Machine-learning estimates, not calculations

ML-r2SCAN+rVV10 run on Pm-3m ZrRh3(111) on P6/mmm YCu5(10-10) finished: work of separation = 3.7 J/m²
ML-r2SCAN+rVV10 run on Sc2C (0001)/Na (100) finished: work of separation = 1.05 J/m²
ML-r2SCAN+rVV10 run on VH2 (110)/InTe (110) finished: work of separation = 1.26 J/m²
ML-r2SCAN+rVV10 run on NbB2 (10-11)/Ti2AlC (0001) finished: work of separation = 4.46 J/m²
ML-r2SCAN+rVV10 run on V8N (100)/LaBi (100) finished: work of separation = 2.27 J/m²
ML-r2SCAN+rVV10 run on PdSi (011)/Ba2PbO4 (110) (remark: this method failed a lab check: work of separation) finished: work of separation = 2.14 J/m²
ML-r2SCAN+rVV10 run on TaB2 (10-11)/AgI (110) (remark: this method failed a lab check: work of separation) finished: work of separation = 0.76 J/m²
ML-r2SCAN+rVV10 run on I4/mmm TiAl3(101) on Pm-3m LaZn(111) finished: work of separation = 2.75 J/m²
ML-r2SCAN+rVV10 run on TbTe (100)/InGaP2 (100) [zincblende (110)] (remark: this method failed a lab check: work of separation) finished: work of separation = 0.89 J/m²
ML-r2SCAN+rVV10 run on CuS (0001)/NiSb (0001) finished: work of separation = 2.9 J/m²
ML-r2SCAN+rVV10 run on Fd-3m ScNi2(110) on P63/mmc VP(10-10) finished: work of separation = 3.53 J/m²
ML-r2SCAN+rVV10 run on Rb2S (111)/Ta2O5 (100) finished: work of separation = 0.35 J/m²
ML-r2SCAN+rVV10 run on SrF2 (110)/YPtSb (110) finished: work of separation = 0.76 J/m²
ML-r2SCAN+rVV10 run on WC (11-20)/NbTe4 (100) finished: work of separation = 1.55 J/m²
ML-r2SCAN+rVV10 run on Fm-3m Pb(111) on P21/m MoTe2(001) finished: work of separation = 0.6 J/m²
ML-r2SCAN+rVV10 run on P4132 Ta3Al2C(110) on Fm-3m KI(110) (remark: this method failed a lab check: work of separation) finished: work of separation = 0.75 J/m²